Surrogate-model predictions

ML-estimated r2SCAN+rVV10 predicts that ZrSi2-type HfGe2(001) deposited on orthorhombic Ag3Sn(001) has an ideal work of separation (W_sep) of 1.57 J m⁻².

ML-estimated r2SCAN+rVV10 gives hexagonal C(0001) deposited on cubic TiW(111) [bcc (111)] an ideal work of separation (W_sep) of 1.68 J m⁻².

ML-estimated r2SCAN+rVV10 predicts that zircon-type HfSiO4(100) deposited on δ-ZnCl2(110) has an ideal work of separation (W_sep) of 0.66 J m⁻².

ML-estimated r2SCAN+rVV10 gives Pm-3m ZrRu(110) on Pnma PdSi(111) an ideal work of separation (W_sep) of 3.86 J m⁻².

ML-estimated r2SCAN+rVV10 gives tetragonal NbAs(001) deposited on rock-salt NaI(110) (remark: this method failed a lab check: work of separation) an ideal work of separation (W_sep) of 0.9 J m⁻².

ML-estimated r2SCAN+rVV10 gives tetragonal V3B2(110) deposited on CsCl-type LiTl(110) an ideal work of separation (W_sep) of 2.63 J m⁻².

ML-estimated r2SCAN+rVV10 predicts that cubic GaAs(110) deposited on cubic Ca3SnO(110) has an ideal work of separation (W_sep) of 0.97 J m⁻².

ML-estimated r2SCAN+rVV10 predicts that orthorhombic NiGe(001) deposited on tetragonal CuAu(110) has an ideal work of separation (W_sep) of 2.39 J m⁻².

ML-estimated r2SCAN+rVV10 predicts that fcc Au(110) deposited on half-Heusler NdPdBi(110) (remark: this method failed a lab check: work of separation) has an ideal work of separation (W_sep) of 2.13 J m⁻².

ML-estimated r2SCAN+rVV10 gives Nb(110) on WO2(111) (tugarinovite structure) (remark: this method has passed no lab check, and failed one on pairs that react) a separation work of 3.11 J m⁻².

ML-estimated r2SCAN+rVV10 predicts that hexagonal Co(10-10) deposited on orthorhombic FeSe2(001) (remark: this method failed a lab check: work of separation) has an ideal work of separation (W_sep) of 2.43 J m⁻².

ML-estimated r2SCAN+rVV10 gives Ccce AuSn4(001) on R-3m Bi4Se3(0001) an ideal work of separation (W_sep) of 0.48 J m⁻².

ML-estimated r2SCAN+rVV10 predicts that Mo-terminated Mo2B(001) (CuAl2 structure) covered by CuZn(110) (remark: this method has passed no lab check, and failed one on pairs that react) has a separation work of 3.71 J m⁻².

ML-estimated r2SCAN+rVV10 predicts that perovskite Ti3AlC(110) deposited on tetragonal Ta3B2(111) has an ideal work of separation (W_sep) of 4.96 J m⁻².

ML-estimated r2SCAN+rVV10 gives orthorhombic YGe(111) deposited on rock-salt NdS(100) an ideal work of separation (W_sep) of 1.12 J m⁻².

ML-estimated r2SCAN+rVV10 gives I4/mcm Ni2B(101) on Amm2 BaTiO3(100) (remark: this method failed a lab check: work of separation) an ideal work of separation (W_sep) of 1.96 J m⁻².

ML-estimated r2SCAN+rVV10 gives cubic Cu3NbSe4(110) deposited on orthorhombic CsPbBr3(010) an ideal work of separation (W_sep) of 0.6 J m⁻².

ML-estimated r2SCAN+rVV10 predicts that P-31m Ta2N(0001) on Fm-3m LaMg3(111) has an ideal work of separation (W_sep) of 3.18 J m⁻².

ML-estimated r2SCAN+rVV10 predicts that hexagonal VB2(10-12) deposited on cubic CsBr(100) (remark: this method failed a lab check: work of separation) has an ideal work of separation (W_sep) of 0.84 J m⁻².

ML-estimated r2SCAN+rVV10 gives rhombohedral SnSb2Te4(0001) deposited on rhombohedral KBrO3(11-20) an ideal work of separation (W_sep) of 0.22 J m⁻².

ML-estimated r2SCAN+rVV10 predicts that orthorhombic Hf3AlN(021) deposited on cubic RuAl(100) has an ideal work of separation (W_sep) of 6.34 J m⁻².

ML-estimated r2SCAN+rVV10 predicts that tetragonal TaO2(110) deposited on cubic Si(111) (remark: this method failed a lab check: work of separation) has an ideal work of separation (W_sep) of 2.06 J m⁻².

ML-estimated r2SCAN+rVV10 gives Pbcn Rh2S3(001) on Cmcm Sr3Sn2O7(100) an ideal work of separation (W_sep) of 0.8 J m⁻².

ML-estimated r2SCAN+rVV10 predicts that hexagonal Nb3S4(10-10) deposited on hexagonal Co(10-11) has an ideal work of separation (W_sep) of 1.86 J m⁻².